formula & method & remark & hole barrier from the first layer into the second layer [eV] \\
\hline
Al$_x$Ga$_{1-x}$As (x = 0.8125)/In$_{0.875}$Al$_{0.0625}$Ga$_{0.0625}$As interface on a (110) AlAs$_{0.77}$Sb$_{0.23}$ substrate & ML-HSE06+SOC & this method failed a lab check & -0.59 \\
MgS$_{0.5625}$Se$_{0.3125}$Te$_{0.125}$/In$_{0.3125}$Al$_{0.375}$Ga$_{0.3125}$As$_{0.3125}$Sb$_{0.6875}$ interface on a (001) InP substrate & ML-HSE06+SOC & this method failed a lab check & -2.08 \\
In$_{0.5}$Al$_{0.5}$As$_{0.0625}$P$_{0.9375}$/GaAs$_{1-x}$P$_x$ (x = 0.625) interface on a (110) MgS$_{0.5}$Se$_{0.5}$ substrate & ML-HSE06+SOC & this method failed a lab check & -0.54 \\
InAs0.8125P0.1875/CdS0.625Se0.3125Te0.0625 on GaSb(001) & ML-HSE06+SOC & this method failed a lab check & 0.78 \\